Estimates for ideal, clean interfaces

ML-r²SCAN+rVV10 predicts that P63/mmc Pt2Si3(0001) on Pnnm InS(010) (remark: this method failed a lab check: work of separation) has a work of separation of 1.46 J/m².
ML-r²SCAN+rVV10 predicts that Ta(110) on top of Pt-terminated delafossite-type PtCoO2(0001) (remark: this method has passed no lab check, and failed one on pairs that react) has a work of separation of 7.09 J/m².
ML-r²SCAN+rVV10 predicts that orthorhombic CaTiO3(100) covered by cubic ScAuSn(110) has a work of separation of 1.42 J/m².
ML-r²SCAN+rVV10 gives rhombohedral MoS2(0001) covered by hexagonal PtSn(10-10) (remark: this method failed a lab check: work of separation) a work of separation of 0.48 J/m².
ML-r²SCAN+rVV10 gives L12 VIr3(100) covered by L12 ScRh3(110) a work of separation of 5.51 J/m².
ML-r²SCAN+rVV10 predicts that cubic Xe(111) covered by ferroelectric orthorhombic ZrO2(100) has a work of separation of 0.22 J/m².
ML-r²SCAN+rVV10 gives P-31m Ta2N(10-10) on Cmcm ScGe(001) a work of separation of 3.01 J/m².
ML-r²SCAN+rVV10 predicts that trigonal SrGeTeO6(0001) covered by tetragonal GeO2(110) has a work of separation of 0.56 J/m².